Mg3Mo2N6 (space group Imm2) was studied in ML-DFT-r2SCAN, where its energy-harvesting figure of merit FOM_max equals 23.36 GPa.
Within ML-DFT-r2SCAN, BaCaTi2N4 (space group P4mm) is found to have an energy-harvesting figure of merit FOM_max of 4.88 GPa.
Within ML-r²SCAN+U and HSE06, MnVYO6 (space group P4_2nm) is found to have an energy-harvesting figure of merit FOM_max of 3.49 GPa.
Bi12NiO20 (space group C2) was studied in ML-DFT-r2SCAN, where its energy-harvesting figure of merit FOM_max equals 7.82 GPa.